formula; space group; system; theory; remark; result
V(110) on SiC(101̄0) (4H structure); -; -; ML-r2SCAN+rVV10; this method failed a lab check; interfacial work of separation 4.5 J/m^2
Rb₂PdI₂Cl₄; I4/mmm, #139; -; ML-HSE06; -; predicted bandgap 1.1 eV
wolframite-type NaScW₂O₈; -; -; ML-HSE06; -; predicted bandgap 5.0 eV
MnS(100) (Fm3̄m) with a K₂S(110) (Fm3̄m) overlayer; -; -; ML-r2SCAN+rVV10; this method failed a lab check; interfacial work of separation 0.5 J/m^2
MgTlAsPPd₁₀; P4/mmm, #123; -; ML-r2SCAN; -; K0 157 GPa
Ti2GaGeC; P21/m; (10-1) surface; ML-r2SCAN; -; specific surface energy 1.4 J/m^2
Nb8GaGe7As8; Pmm2; -; ML-r2SCAN, from the Fermi surface; -; average Drude plasma frequency 2.3 eV
CuAl₃Se₅; P1, #1; aluminum vacancy, at the chemical potential limit most favorable to the defect; ML-r2SCAN+rVV10 with HSE06 band edges; further charges may be stable; E_form (EF at midgap) 1.0 eV
RuAl(110) on HfC(001) (rock salt structure); -; -; ML-r2SCAN+rVV10; this method failed a lab check; interfacial work of separation 3.0 J/m^2
MgBr₂(0001) (P3̄m1) with a PrHg(110) (Pm3̄m) overlayer; -; -; ML-r2SCAN+rVV10; this method failed a lab check; interfacial work of separation 0.3 J/m^2
Y₆BiTeAs₂P; Pmn2₁, #31; -; ML-r2SCAN+rVV10; -; Drude plasma energy ħΩ_p 2.3 eV
Lu₂Pd₂O₅; P4₂/m, #84; neutral oxygen vacancy, oxygen chemical potential at its upper limit; ML-r2SCAN; -; formation enthalpy 3.4 eV